Q: What does ML-r2SCAN+rVV10 with HSE06 band edges give for the F-43m BP (100)/R-3m SnSb₂Te₄ (0001) interface?
A: The VBO (BP relative to SnSb₂Te₄) is -0.6 eV.

Q: What does ML-r2SCAN+rVV10 with HSE06 band edges give for the P4₂/mnm RuIn₃ (001)/P4mm BaTiO₃ (210) interface?
A: The VBO (RuIn₃ relative to BaTiO₃) is 3.0 eV.